Estimated by a model fitted to DFT

Compound; Theory; Work of separation [J/m²]
LaP(100) (Fm-3m) grown on BaTe(100) (Fm-3m); ML-estimated r2SCAN+rVV10; 0.5